Estimates, from a fitted model

For each compound: ML-estimated lattice constant c [Angstrom]; ML-estimated atomic volume [Å³/atom]; ML-estimated Debye temperature [K]; ML-estimated bulk modulus [GPa]
Ta₂IrTe₂ (#139) | 10.38 22.4 168 64
As₂VSe₄ (#164) | 18.69 22.6 197 31
LiCo₀.₄Ni₀.₆O₂ (#166) | 18.23 8.91 507 120
LuBi₂ (#139) | 9.26 28.7 148 59
GdBAu (#189) | 4.911 17.11 256 120
LaGa₀.₇Ni₀.₃O₃ (#167) | 17.38 11.83 454 170
Mg₅VGa₁₄HO₂₈ (#164) | 10.16 10.29 576 170
NdAgSe₂ (#166) | 9.85 25.2 208 56